Estimates from a network trained on simulations (not calculations).

crystal; space group; theory; imaginary part of the interband dielectric function at 0.75 eV
intermetallic LaMg2Ga; Amm2, no. 38; ML-r2SCAN meta-GGA; 44.1